Estimates, from a fitted model

compound | ML-estimated heat of formation [eV/at.]
Sc-Co-Pt compound Sc$_2$CoPt (Pm$\bar{3}$m, No. 221) = -0.81
samarium oxide SmO$_2$ = -3.27
Ag3VSe4 = -0.34
La$_3$H$_3$I$_2$O$_4$ = -2.52
vanadium chloride VCl = -1.16
Li$_2$TmAs$_3$O$_{10}$ = -2.14
V$_2$Zn$_4$PO$_{10}$ = -2.24
ErGeSe4 = -1.04